Calculated results with some random noise added

Calculations on the (C_{i} + C_{i}) complex in diamond (C) with approximate HSE06 yield a pair binding energy (neutral defects, positive = bound) of 7.63 eV.
Calculations on the (C_{N} + C_{N}) complex in w-AlN with approximate HSE06 yield a pair binding energy ((C_{N}-C_{N})^{••} from C_{N}^{•} + C_{N}^{•}, positive = bound) of 1.64 eV.
With approximate HSE06, we obtain for a vacancy of Si next to interstitial H in zinc-blende SiGe (F-43m) (an ordered alloy) a pair binding energy ((V_{Si}-H_{i})′′ from V_{Si}′ + H_{i}′, positive = bound) of 1.28 eV.
Calculations on the (F_{i} + As_{Si}) complex in 4H-SiC with approximate HSE06 yield a pair binding energy (neutral defects, positive = bound) of 3.67 eV.
With approximate HSE06, we obtain for the (V_{W} + Nb_{W}) complex in 2H-WSe2 a pair binding energy ((Nb_{W}-V_{W})^{×} from Nb_{W}′ + V_{W}^{×} + h⁺, positive = bound) of 0.69 eV.
Calculations on the (V_{N} + B_{Si}) complex in sinoite (Si2N2O) with approximate HSE06 (remark: B_Si–v_N can rearrange into a lower defect; v_N can rearrange into a lower defect) yield a pair binding energy ((B_{Si}-V_{N})^{×} from B_{Si}′ + V_{N}^{•}, positive = bound) of 3.29 eV.
Calculations on the (V_{O} + C_{O}) complex in alpha-quartz SiO2 (No. 154) with approximate HSE06 (remark: C_O–v_O(+2) has rearranged away from the named sites; the host may rearrange around C_O–v_O(+2); a lower state of C_O–v_O(+2) may be missing; C_O–v_O(+2) may not be converged) yield a pair binding energy ((C_{O}-V_{O})^{••} from C_{O}^{×} + V_{O}^{••}, positive = bound) of 0.65 eV.
With approximate HSE06, we obtain for Sc on Hf's site next to Ta on Hf's site in HfZrO4 (Pc) (an ordered alloy) (remark: some electrons of Sc_Hf–Ta_Hf(-5) may be the host's own; some electrons of Ta_Hf(-4) may be the host's own) a pair binding energy ((Sc_{Hf}-Ta_{Hf})′′′′′ from Sc_{Hf}′ + Ta_{Hf}′′′′, positive = bound) of -0.05 eV.
With approximate HSE06, we obtain for C on S's site next to Re on Mo's site in 2H-MoS2 (P63/mmc) (remark: the donor level of Re_Mo is probably too deep) a pair binding energy (neutral defects, positive = bound) of 0.9 eV.
Calculations on Zn on In's site next to Zn on In's site in bixbyite In2O3 (Ia-3) with approximate HSE06 (remark: the host may rearrange around Zn_In–Zn_In(+2); the host may rearrange around Zn_In(+1)) yield a pair binding energy (Fermi level at the host's own trapped hole's level, positive = bound) of 1.31 eV.
With approximate HSE06, we obtain for Cl on O's site next to Zr on Al's site in α-Al2O3 (R-3c) a pair binding energy ((Cl_{O}-Zr_{Al})^{••} from Cl_{O}^{•} + Zr_{Al}^{•}, positive = bound) of -0.34 eV.
With approximate HSE06, we obtain for the (Sn_{Ga} + N_{O}) complex in monoclinic indium gallium zinc oxide InGaZnO4 (No. 10) (ordered alloy) (remark: the host may rearrange around N_O–Sn_Ga(+3); N_O(+5) may not be converged) a pair binding energy (Fermi energy at the valence band edge, positive = bound) of -3.04 eV.
Calculations on the (V_{In} + Sn_{In}) complex in cubic InP (No. 216) with approximate HSE06 (remark: Sn_In–v_In(+1) can rearrange into a lower defect; Sn_In–v_In can rearrange into a lower defect; v_In(0) can rearrange into a lower defect; the host may rearrange around v_In(0); v_In can rearrange into a lower defect) yield a pair binding energy (Fermi energy at the valence band edge, positive = bound) of 0.09 eV.
With approximate HSE06, we obtain for the (Y_{Hf} + N_{O}) complex in zircon-type HfSiO4 a pair binding energy (Fermi energy at mid-gap, positive = bound) of -0.89 eV.
Calculations on the (N_{Ge} + B_{Ge}) complex in diamond-cubic Ge with approximate HSE06 yield a pair binding energy ((B_{Ge}-N_{Ge})′′′′ from B_{Ge}′ + N_{Ge}′ + 2 e⁻, positive = bound) of -0.74 eV.
Calculations on F on O's site next to a vacancy of O in rhombohedral LaAlO3 (R-3c) with approximate HSE06 yield a pair binding energy (neutral defects, positive = bound) of -0.57 eV.